These notes report only estimates from a machine-learned model of what the named methods would give, not calculations or measurements. Some random noise has been added.

The estimated HSE06 result for the association energy (energy released on pairing, with all species neutral) of SiGe, ordered as zinc blende (the real alloy is random) containing a single Al interstitial and the Zr_Ge substitutional defect as nearest neighbours is 3.41 eV.
For the dopant segregation energy (positive if the dopant prefers the semiconductor interior to every interface site) of WGe2 on Si(110) with Mn at an interstitial site at the interface (remark: an idealized interface), estimated r2SCAN yields -1.3 eV.
Estimated r2SCAN | the Ge-on-Si substitution sitting between the Ti2N film and the Si(001) surface (remark: an idealized interface) | interface segregation energy (lowest-energy interface site minus semiconductor bulk site) | -0.1 eV
When Na occupying one Si site and O at a site normally held by Si side by side in Si is treated with estimated HSE06, the neutral-state binding energy is 3.5 eV.
Checked the estimated r2SCAN interfacial segregation energy (energy at the preferred interface site, taking the semiconductor interior as zero) for an extra Ti atom between lattice sites at the junction of amorphous ErLaO3 and Si(001) (remark: an idealized interface; a learned potential made the glass) and got -6.7 eV.
For the relaxed adhesion energy (work per area to split the interface, minimized over which surface keeps the impurity) for an interface holding B at an areal density of 7.2 nm^-2 between Cu(111) and LiF(110) (rock salt structure) (remark: this method failed a lab check: a work of adhesion's change between two substrates), the estimated r2SCAN+rVV10 value is 0.5 J/m2.
Estimated r2SCAN dopant segregation energy (positive if the dopant prefers the semiconductor interior to every interface site) for substitutional In at the boundary between Si(001) and a film of Mg (hcp) (remark: an idealized interface): about -1.6 eV.
For an interstitial B atom directly beside an extra Li atom between lattice sites in Ge, estimated HSE06 gives the binding energy (drop in energy from two distant neutral defects to one neutral pair) as 1.1 eV.
The value we adopt for the estimated HSE06 pair binding energy of a complex of one S atom adsorbed on the sheet and one Al atom adsorbed on the sheet at nearest-neighbour separation in monolayer WS2 (remark: all defects neutral) is 2.8 eV.
When a substitutional Zn atom at the interface that Ge(111) forms with Bi (arsenic type) (remark: an idealized interface) is treated with estimated r2SCAN, the interfacial dopant segregation energy is -0.2 eV.
For the F_i defect attached to a cluster of three C substituted next to a vacancy in Si, we find the estimated HSE06 interstitial detachment energy (cost of moving the added interstitial far from the cluster, all species neutral) to be 3.2 eV.
